Estimates, from a fitted model

# ML-estimated formation enthalpy [eV per atom]; ML-estimated room-temperature thermal conductivity [W/(m K)]; ML-estimated melting temperature [K]
Li<sub>3</sub>MoN<sub>3</sub> = -0.70 5.4 1212
La<sub>2</sub>Hf = -0.03 9 1389
WSn<sub>2</sub>O<sub>6</sub> = -1.9 3.5 1325
NaPd = -0.16 140 981
Nb<sub>2</sub>Ga<sub>4</sub>Pt<sub>3</sub> = -0.62 9 1474
NaHgF<sub>3</sub> = -2.1 1.4 823
Gd<sub>0.9</sub>Eu<sub>0.1</sub>CoO<sub>2.968</sub> = -2.6 4.5 1979
NiPt<sub>5</sub> = -0.02 54 1744
Ni<sub>9</sub>Bi<sub>5</sub>Te<sub>5</sub> = -0.21 20 1106
La<sub>0.95</sub>Sr<sub>0.05</sub>CrO<sub>3</sub> [Pnma] = -3.2 4.5 2710
NiSn2 = -0.24 52 1014
SmO2 = -3.3 5.0 2402
Mn<sub>2</sub>C = -0.11 14 1650
MoRh<sub>6</sub> = -0.13 58 2100
TeSiO<sub>4</sub> [I4<sub>1</sub>/amd] = -2.1 3.5 1188
Ca<sub>0.91</sub>Fe<sub>0.09</sub>O = -3.1 5.2 2225